Compound & Method & Remark & Young's modulus [GPa] \\
\hline
Sb–Te–Se glass (6 at.% Sb, 71 at.% Te and 23 at.% Se) & ML-r2SCAN+rVV10 & a learned potential made the glass & 18.4 \\